formula & functional & remark & formation energy [eV per atom] \\
\hline
melt-quenched amorphous Al0.47Zr0.21Ti0.21Si0.11O1.765 & ML-r2SCAN+rVV10 & a learned potential made the glass & -3.30 \\
melt-quenched amorphous Hf0.65Y0.24Nb0.11O1.935 & ML-r2SCAN+rVV10 & a learned potential made the glass & -3.68 \\